Task: estimate the ML-r2SCAN+U result for CoTlSr2Se6 (space group I4/mmm, no. 139) (remark: without LO-TO splitting).
Answer: highest Γ-point phonon frequency 280 cm-1